Estimated by a model fitted to DFT

We ran estimated HSE06 on interstitial Co next to interstitial vanadium (V, which isn't a vacancy) in 3C-SiC in F-43m (remark: shallow levels aren't counted) and found that its (+/2+) thermodynamic transition level below the conduction band edge is 0.91 eV.

We ran surrogate HSE06 on the complex formed by a sulfur atom occupying a nitrogen lattice site and a strontium atom occupying a boron lattice site in c-boron nitride (remark: shallow levels aren't counted) and found that its (0/+) thermodynamic transition level below the conduction band edge is 4.48 eV.